Surrogate-model predictions

- Pm-3n Nb3Pt(110) on P6/mmm TiB2(10-11): ML-predicted r2SCAN+rVV10 ideal work of separation (W_sep) 4.6 J/m2
- trigonal SiO₂(011̄1)/rock-salt LuN(100) stack: ML-predicted r2SCAN+rVV10 ideal work of separation (W_sep) 2 J/m2
- orthorhombic YF₃(010)/monoclinic LuTaO₄(010) stack: ML-predicted r2SCAN+rVV10 ideal work of separation (W_sep) 1 J/m2
- tetragonal CoSn₂(110)/tetragonal CoPt(001) stack: ML-predicted r2SCAN+rVV10 ideal work of separation (W_sep) 3.2 J/m2
- cubic ZrIr₃(111)/rhombohedral MoS₂(0001) stack: ML-predicted r2SCAN+rVV10 (remark: this method failed a lab check: work of separation) ideal work of separation (W_sep) 1.9 J/m2
- bcc Ta(110)/cubic YZn(100) stack: ML-predicted r2SCAN+rVV10 ideal work of separation (W_sep) 3.4 J/m2
- tetragonal YB₄(100)/rhombohedral Bi₂Se₃(0001) stack: ML-predicted r2SCAN+rVV10 (remark: this method failed a lab check: work of separation) ideal work of separation (W_sep) 1.8 J/m2
- Y(0001) in contact with Ta₂Si(101): ML-predicted r2SCAN+rVV10 (remark: this method has passed no lab check, and failed one on pairs that react) separation work 3.3 J/m2
- I4/mmm Ba2ZrO4(001) on Pnma BaCu2Se2(100): ML-predicted r2SCAN+rVV10 ideal work of separation (W_sep) 1.2 J/m2
- P63/mmc Mg(0001) on Fm-3m K2SiF6(110): ML-predicted r2SCAN+rVV10 (remark: this method failed a lab check: work of separation) ideal work of separation (W_sep) 0.2 J/m2
- R3m Ga3PO7(11-20) on Fm-3m KBr(100): ML-predicted r2SCAN+rVV10 ideal work of separation (W_sep) 1.1 J/m2
- Pm-3m LaSn3(100) on P6/mmm VB2(10-12): ML-predicted r2SCAN+rVV10 ideal work of separation (W_sep) 2.6 J/m2
- orthorhombic IrGe(011)/orthorhombic IrSi(011) stack: ML-predicted r2SCAN+rVV10 ideal work of separation (W_sep) 3.9 J/m2
- F-43m BAs(110) on F-43m CdS(110): ML-predicted r2SCAN+rVV10 ideal work of separation (W_sep) 0.7 J/m2
- A15 Nb₃Au(110)/monoclinic Pd₇Se₂(101̄) stack: ML-predicted r2SCAN+rVV10 ideal work of separation (W_sep) 4.5 J/m2
- tetragonal CdAs₂(110)/orthorhombic SnS(100) stack: ML-predicted r2SCAN+rVV10 ideal work of separation (W_sep) 0.6 J/m2